At the ML-DFT (r2SCAN) level, tetragonal NiSnTeO₆ [P4₂nm, No. 102] shows a bulk modulus of 195 GPa. According to ML-DFT (r2SCAN), orthorhombic YPdZnSi₂ [Imma, No. 74] has a bulk modulus of 120 GPa.